Values estimated by a neural network for real and hypothetical materials.

compound  symmetry  system  functional  remark  result
Cs₂LiAlF₆  Fm3̄m, no. 225  -  ML-DFT (r2SCAN)  -  predicted energy gap 7.70 eV
InₓGa₁₋ₓP (x = 0.3125)/InₓAl₁₋ₓP (x = 0.8125), coherently strained to (001)-oriented In₀.₆₂₅Al₀.₃₇₅As  -  -  ML-HSE06 with spin–orbit coupling  this method failed a lab check  barrier height for electrons going from In₀.₃₁₂₅Ga₀.₆₈₇₅P to In₀.₈₁₂₅Al₀.₁₈₇₅P 0.08 eV
ζ-Fe2N-structured W₂C(111)–Ni(001) interface  -  -  ML-r2SCAN+rVV10  this method failed a lab check  interfacial work of separation 4.21 J/m^2
PbTiO₃/LaAlₓSc₁₋ₓO₃ (x = 0.5), coherently strained to (001)-oriented SrTiO₃  -  -  an ML model of a dielectric-dependent hybrid with spin–orbit coupling  this method failed a lab check  barrier height for holes going from PbTiO₃ to LaAl₀.₅Sc₀.₅O₃ 1.24 eV
YPtBiO₅  C2/c, no. 15  (100) facet  ML-DFT (r2SCAN)  -  ionization potential (IP) 4.51 eV
NdPtAl  Pnma, no. 62  -  ML-DFT (r2SCAN)  -  Drude plasma frequency 3.15 eV
hexagonal MoS₂(0001)/tetragonal PbF₄(001) stack  -  -  ML-r2SCAN+rVV10  this method failed a lab check  interfacial work of separation 0.38 J/m^2
ruthenium  P6₃/mmc, no. 194  dilute limit of Se doping  ML-DFT (r2SCAN)  -  heat of solution ΔH_sol from the pure element 1.92 eV
GeO₂(110) (rutile type)–Pb(111) interface  -  -  ML-r2SCAN+rVV10 with HSE06 band edges  -  electron Schottky barrier 0.34 eV
Ca2Ti3O8  C2/m  (100) surface  an ML model of the study of adsorption in HSE06+D4 (starting from r2SCAN's structures)  -  H₂O adsorption energy (HSE06+D4) -0.95 eV
R-3 ZnPtF6(01-12) on R-3m MgB9N(0001)  -  -  ML-r2SCAN+rVV10 with HSE06 band edges  -  barrier height for holes going from ZnPtF₆ to MgB₉N -2.27 eV
SiPZrLaOx glass (Si:P:Zr:La = 75:11:10:4)  -  -  ML-r2SCAN+rVV10  a learned potential made the glass  modulus of elasticity in tension 63 GPa
Cr₃Zr gate electrode on a-Al₂O₃, interfacial oxygen 7 nm⁻²  -  -  ML-DFT (r2SCAN)  a learned potential made the glass; this method failed a lab check  effective metal work function 4.15 eV
Na₄LaAl₂Ga₃Se₁₀  Pm, no. 6  -  ML-r2SCAN+rVV10  -  hole mass 1.24 mₑ
Zr₄AuMg₃  Pm3̄m, no. 221  -  ML-DFT (r2SCAN)  -  formation energy per atom -0.14 eV/atom
RbInBr₃  P3̄, no. 147  -  ML-r2SCAN+rVV10  -  formation energy per atom -1.38 eV/atom